Machine-learning estimates, not calculations

formula & symmetry & case & method & result \\
\hline
C54 TiSi2 & - & Li_Si bound to a nearest-neighbour Si vacancy & ML-r2SCAN & migration enthalpy 1.22 eV \\
HfO2 & Pca21 & C migration by the vacancy mechanism, polar orthorhombic, on Hf's site, paired with a vacancy of Hf, charge -4 & ML-HSE06 & migration enthalpy 2.89 eV \\
3C-SiC & - & -2 state of substitutional W on the C sublattice diffusing with a C vacancy & ML-HSE06 & hopping barrier for long-range diffusion 4.67 eV \\
tetragonal ZrO2 & - & +1 state of diffusing Mn interstitials & surrogate HSE06 & migration barrier 1.98 eV \\
In2O3 & Ia-3 & Ge atom at an interstitial site [+4], bixbyite & ML-r2SCAN & migration barrier 1.34 eV \\
ZnO & P63mc & interstitial boron diffusion, wurtzite, charge +1 & ML-r2SCAN & rate-limiting migration barrier 1.07 eV \\
ZnTe & F-43m & 0 state of C(Te) diffusing via V(Te), zinc-blende & ML-predicted r2SCAN & migration enthalpy 1.91 eV \\
zinc-blende ZnS & - & substitutional Zr on the Zn sublattice diffusing with a Zn vacancy, q = -2 & surrogate r2SCAN & migration barrier 1.62 eV \\